Machine-learning estimates for materials that may not exist.

Crystal	Symmetry	Case	Method	Remark	Result
Hf3Ca2Te2	I4/mmm	-	ML-r2SCAN meta-GGA	-	rigidity modulus 32.0 GPa
Al8AuY2	P4/mmm	-	ML-r2SCAN meta-GGA	-	bare plasma frequency ωpl 4.76 eV
non-crystalline K0.92Zr0.08O0.62	-	-	ML-r2SCAN meta-GGA	a learned potential made the glass	dielectric constant κ (static) 10.7
double perovskite MoZnBa2O6	-	H_{i} defect	ML-r²SCAN with HSE06 band edges	further charges may be stable	(+/0) thermodynamic transition level above the valence band edge 3.12 eV